Predictions of a model fitted to DFT (not calculations).

Within ML-r²SCAN+rVV10 with HSE06 band edges, Vac_{Se} in Na2MnSe3 in C2/m (under the most favorable growth conditions for the defect) (remark: further charges may be stable) is found to have an E_form (EF at midgap) of 0.71 eV. Mg_{Dy} in DyBi2O4I in P4/mmm (under the most favorable growth conditions for the defect) was studied in ML-r²SCAN with HSE06 band edges (remark: further charges may be stable), where its E_form (EF at midgap) equals 1.41 eV. Within ML-r²SCAN+rVV10 with HSE06 band edges, Ge vacancy in Ge4Te3Se in P1 (in the growth that favours it most) (remark: further charges may be stable) is found to have an E_form (EF at midgap) of -0.38 eV. S on Ge's site in Ag2GeS3 in Cmc21 (in the growth that favours it most) was studied in ML-r²SCAN with HSE06 band edges (remark: further charges may be stable), where its E_form (EF at midgap) equals 1.37 eV.